Machine-learning estimates, not calculations

When carbon(0001) [P6_3/mmc] on a boron nitride (111)A [F-43m] substrate is calculated with estimated r²SCAN+rVV10 (remark: this method failed a lab check: work of separation), the ideal work of separation is 0.49 J/m2.
When TiAlN2(001) [P4/mmm] [rock salt (100)] on a potassium magnesium fluoride (110) [Pm-3m] substrate is calculated with estimated r²SCAN+rVV10 (remark: this method failed a lab check: work of separation), the ideal work of separation is 1.08 J/m2.
When cobalt aluminate (100) [Fd-3m] on a neodymium disulfide (100) [P2_1/c] substrate is calculated with estimated r²SCAN+rVV10, the ideal work of separation is 1.77 J/m2.
We ran estimated r²SCAN+rVV10 on tungsten disilicide (001) [I4/mmm] on a HoTl(110) [Pm-3m] substrate and found that its ideal work of separation is 2.82 J/m2.
We ran estimated r²SCAN+rVV10 on Pm(0001) [P6_3/mmc] on a tantalum hemicarbide (0001) [P-3m1] substrate and found that its ideal work of separation is 3.3 J/m2.
We ran estimated r²SCAN+rVV10 on ruthenium diphosphide (101) [Pnnm] on a cesium lead bromide (010) [Pnma] substrate and found that its ideal work of separation is 0.61 J/m2.
We ran estimated r²SCAN+rVV10 on cobalt monosilicide (100) [P2_13] on a cadmium germanium arsenide (110) [I-42d] substrate (remark: this method failed a lab check: work of separation) and found that its ideal work of separation is 1.5 J/m2.
We ran estimated r²SCAN+rVV10 on Ti8C5(01-15) [R-3m] on an AlInAs2(100) [P-4m2] [zincblende (110)] substrate (remark: this method failed a lab check: work of separation) and found that its ideal work of separation is 1.89 J/m2.
When titanium aluminide (101) [P4/mmm] on a molybdenum trioxide (100) [Pnma] substrate is calculated with estimated r²SCAN+rVV10 (remark: this method failed a lab check: work of separation), the ideal work of separation is 3.32 J/m2.
We ran estimated r²SCAN+rVV10 on barium stannate (110) [Pm-3m] on a Sr2PdO3(001) [Immm] substrate and found that its ideal work of separation is 0.92 J/m2.
When Ta5B6(010) [Cmmm] on a Li2AgSb(100) [F-43m] substrate is calculated with estimated r²SCAN+rVV10 (remark: this method failed a lab check: work of separation), the ideal work of separation is 2.16 J/m2.
When LaMg(100) [Pm-3m] on a lead(111) [Fm-3m] substrate is calculated with estimated r²SCAN+rVV10, the ideal work of separation is 1.79 J/m2.
We ran estimated r²SCAN+rVV10 on ScPt3(111) [Pm-3m] on a molybdenum monocarbide (10-10) [P-6m2] substrate and found that its ideal work of separation is 4.09 J/m2.
When Ta3AlC2(0001) [P6_3/mmc] on a KNdTe2(0001) [R-3m] substrate is calculated with estimated r²SCAN+rVV10 (remark: this method failed a lab check: work of separation), the ideal work of separation is 0.46 J/m2.
When Zr3AlN(010) [Cmcm] on a ditungsten carbide (101) [Pbcn] substrate is calculated with estimated r²SCAN+rVV10, the ideal work of separation is 4.93 J/m2.
When molybdenum dioxide (001) [P4_2/mnm] on a Nb3Se4(10-10) [P6_3/m] substrate is calculated with estimated r²SCAN+rVV10, the ideal work of separation is 1.57 J/m2.
When thulium(0001) [P6_3/mmc] on a titanium(10-11) [P6_3/mmc] substrate is calculated with estimated r²SCAN+rVV10, the ideal work of separation is 3.16 J/m2.
We ran estimated r²SCAN+rVV10 on a film of titanium aluminide (101) on zinc fluoride (110) (remark: this method failed a lab check: a work of adhesion's change between two substrates) and found that its ideal work of separation is 1.17 J/m2.
We ran estimated r²SCAN+rVV10 on Ti(0001) on Ca-ended CaSnO3(010) (orthorhombic perovskite structure) (remark: this method failed a lab check: a work of adhesion's change between two substrates) and found that its ideal work of separation is 2.09 J/m2.
When silver subfluoride (10-10) [P-3m1] on a TiRu(110) [Pm-3m] substrate is calculated with estimated r²SCAN+rVV10, the ideal work of separation is 3.01 J/m2.
When yttrium monoselenide (100) [Fm-3m] on a CuAl(10-1) [C2/m] substrate is calculated with estimated r²SCAN+rVV10, the ideal work of separation is 1.66 J/m2.
We ran estimated r²SCAN+rVV10 on ruthenium(0001) [P6_3/mmc] on a SiC2N4(110) [Pn-3m] substrate (remark: this method failed a lab check: work of separation) and found that its ideal work of separation is 0.87 J/m2.
We ran estimated r²SCAN+rVV10 on rubidium bromide (100) [Fm-3m] on a tin selenide (010) [Cmcm] substrate and found that its ideal work of separation is 0.24 J/m2.
We ran estimated r²SCAN+rVV10 on rhodium trifluoride (0001) [R-3c] on a SiC2N4(111) [Pn-3m] substrate and found that its ideal work of separation is 1.48 J/m2.